{"compound": "BiGaO4", "space_group": "C2/c, #15", "system": "Bi–Ga exchange defect, charge: 0", "method": "ML-r2SCAN", "energy cost of swapping two nearby atoms [eV]": 1.45}
{"compound": "HgEuRbSb", "space_group": "F-43m, #216", "method": "ML-r²SCAN+rVV10", "average electron effective mass [m_e]": 0.268}
{"compound": "NdSe(100)/CdSiAs2(110) interface, lattice match 2", "method": "ML-r²SCAN+rVV10 with HSE06 band edges", "remark": "this method failed a lab check; 4f levels left out", "n-type Schottky barrier height [eV]": 0.73}
{"compound": "(001) Ru3MnTi4 surface", "space_group": "P4/mmm, #123", "method": "ML-r2SCAN", "γ_surf [J m⁻²]": 2.52}
{"compound": "(0001) YLa3O6 surface", "space_group": "R-3, #148", "method": "ML-r²SCAN+rVV10", "γ_surf [J m⁻²]": 1.23}
{"compound": "face-centered cubic rhodium metal", "system": "dilute solid solution of barium", "method": "ML-r2SCAN", "impurity solution energy relative to its pure element [eV]": 4.06}
{"compound": "Y2Hf4Co3Cu3", "space_group": "P4", "method": "ML-r2SCAN", "room-temperature resistivity [μΩ cm]": 49}
{"compound": "Fe solute in Pt at 500 K", "method": "ML-r2SCAN", "GB segregation free energy [eV]": 0.07}